Machine-learning estimates, not calculations

Cr (110) (Im-3m) deposited on LaMg2 (100) (Fd-3m)
functional: ML-predicted r²SCAN+rVV10
W_sep: 2.51 J/m^2

CsPbBr3 (110) (Pm-3m) deposited on CuGaS2 (101) (I-42d)
functional: ML-predicted r²SCAN+rVV10
W_sep: 0.48 J/m^2

BiPO4 (10-10) (P3_121) deposited on La2O2Te (101) (I4/mmm)
functional: ML-predicted r²SCAN+rVV10
W_sep: 1.03 J/m^2

RuAl (111) (Pm-3m) deposited on IrSi (011) (Pnma)
functional: ML-predicted r²SCAN+rVV10
W_sep: 4.61 J/m^2